{"formula": "Pmmn Cu3Sn(100) on Pnma Sb2S3(100)", "xc": "ML-r2SCAN+rVV10", "remark": "this method failed a lab check", "work of separation per unit area [J/m2]": 0.5}
{"formula": "HfMo2(110)/CuAlS2(110)", "xc": "ML-r2SCAN+rVV10", "remark": "this method failed a lab check", "work of separation per unit area [J/m2]": 2.7}
{"formula": "GeS2(001)/AlInP2(100) [zincblende (110)]", "xc": "ML-r2SCAN+rVV10", "remark": "this method failed a lab check", "work of separation per unit area [J/m2]": 0.3}
{"formula": "Pm-3m FeCo(110) on P63/mmc Mg(10-10), fit 3", "xc": "ML-r2SCAN+rVV10", "remark": "this method failed a lab check", "work of separation per unit area [J/m2]": 2.6}
{"formula": "InF3(10-14)/LiF(100)", "xc": "ML-r2SCAN+rVV10", "remark": "this method failed a lab check", "work of separation per unit area [J/m2]": 0.7}
{"formula": "P-3m1 BaMg2P2(10-11) on Pnma SrZnO2(101)", "xc": "ML-r2SCAN+rVV10", "remark": "this method failed a lab check", "work of separation per unit area [J/m2]": 1.2}
{"formula": "TlBiS2(0001)/MgH2(100)", "xc": "ML-r2SCAN+rVV10", "remark": "this method failed a lab check", "work of separation per unit area [J/m2]": 0.1}
{"formula": "cubic LaAlO3(110)/YMg(100)", "xc": "ML-r2SCAN+rVV10", "remark": "this method failed a lab check", "work of separation per unit area [J/m2]": 2.0}
{"formula": "monoclinic ZrO2(110)/GdVO4(100)", "xc": "ML-r2SCAN+rVV10", "remark": "this method failed a lab check", "work of separation per unit area [J/m2]": 1.2}
{"formula": "Au(110)/Co2AlSi2(0001)", "xc": "ML-r2SCAN+rVV10", "remark": "this method failed a lab check", "work of separation per unit area [J/m2]": 2.6}
{"formula": "CaO2H2(0001)/trigonal SiO2(01-11)", "xc": "ML-r2SCAN+rVV10", "remark": "this method failed a lab check", "work of separation per unit area [J/m2]": 1.1}
{"formula": "Li(100)/ScVO4(101)", "xc": "ML-r2SCAN+rVV10", "remark": "this method failed a lab check", "work of separation per unit area [J/m2]": 1.8}
{"formula": "TiSi2(010) [Cmcm]/Ag3Sn(001), coincidence cell 4", "xc": "ML-r2SCAN+rVV10", "remark": "this method failed a lab check", "work of separation per unit area [J/m2]": 2.0}
{"formula": "LuVO4(110)/hexagonal Si3N4(10-10)", "xc": "ML-r2SCAN+rVV10", "remark": "this method failed a lab check", "work of separation per unit area [J/m2]": 1.9}
{"formula": "triclinic HfZrO4(001) [baddeleyite (001)]/AgLaOS(001)", "xc": "ML-r2SCAN+rVV10", "remark": "this method failed a lab check", "work of separation per unit area [J/m2]": 1.0}
{"formula": "LaRh(010)/triclinic HfZrO4(001) [baddeleyite (001)]", "xc": "ML-r2SCAN+rVV10", "remark": "this method failed a lab check", "work of separation per unit area [J/m2]": 1.6}
{"formula": "Si3Ge(112) [diamond structure (110)]/CoSi2(110)", "xc": "ML-r2SCAN+rVV10", "remark": "this method failed a lab check", "work of separation per unit area [J/m2]": 3.3}
{"formula": "TmTl(110)/BP(110)", "xc": "ML-r2SCAN+rVV10", "remark": "this method failed a lab check", "work of separation per unit area [J/m2]": 2.2}
{"formula": "Cmcm ScSi(010) on I-42m Cu2CdSnS4(001)", "xc": "ML-r2SCAN+rVV10", "remark": "this method failed a lab check", "work of separation per unit area [J/m2]": 1.9}
{"formula": "La10Si8O3(10-10)/SrMg2Sb2(0001)", "xc": "ML-r2SCAN+rVV10", "remark": "this method failed a lab check", "work of separation per unit area [J/m2]": 1.2}
{"formula": "Fm-3m Rh(111) on F-43m SiC(111)B", "xc": "ML-r2SCAN+rVV10", "remark": "this method failed a lab check", "work of separation per unit area [J/m2]": 4.3}
{"formula": "InGaSb2(100) [zincblende (110)]/Bi2Al4O9(010)", "xc": "ML-r2SCAN+rVV10", "remark": "this method failed a lab check", "work of separation per unit area [J/m2]": 0.3}
{"formula": "MgF2(110)/MgF2(110), coincidence cell 4", "xc": "ML-r2SCAN+rVV10", "remark": "this method failed a lab check", "work of separation per unit area [J/m2]": 1.2}
{"formula": "Pt(110)/Ba2ZnO3(001)", "xc": "ML-r2SCAN+rVV10", "remark": "this method failed a lab check", "work of separation per unit area [J/m2]": 1.7}
{"formula": "P21/c MoO2(010) on Fm-3m Ar(110)", "xc": "ML-r2SCAN+rVV10", "remark": "this method failed a lab check", "work of separation per unit area [J/m2]": 0.1}
{"formula": "R-3m Ti8C5(0001) on P63/mmc MoSe2(0001), fit 2", "xc": "ML-r2SCAN+rVV10", "remark": "this method failed a lab check", "work of separation per unit area [J/m2]": 2.0}
{"formula": "Fm-3m K2Pt(111) on Pmc21 AlGaN2(010) [wurtzite (10-10)]", "xc": "ML-r2SCAN+rVV10", "remark": "this method failed a lab check", "work of separation per unit area [J/m2]": 0.9}
{"formula": "Ba2CaWO6(112)/Ru(0001), coincidence cell 2", "xc": "ML-r2SCAN+rVV10", "remark": "this method failed a lab check", "work of separation per unit area [J/m2]": 1.9}
{"formula": "Imma BaAg2(011) on Fd-3m La2Zr2O7(110)", "xc": "ML-r2SCAN+rVV10", "remark": "this method failed a lab check", "work of separation per unit area [J/m2]": 0.7}
{"formula": "ZrRu(100)/Ba4Sb2O(001)", "xc": "ML-r2SCAN+rVV10", "remark": "this method failed a lab check", "work of separation per unit area [J/m2]": 1.6}
{"formula": "MgSe2(100)/hexagonal BN(0001)", "xc": "ML-r2SCAN+rVV10", "remark": "this method failed a lab check", "work of separation per unit area [J/m2]": 0.3}
{"formula": "Au(111)/Ti3B4(001), coincidence cell 2", "xc": "ML-r2SCAN+rVV10", "remark": "this method failed a lab check", "work of separation per unit area [J/m2]": 3.4}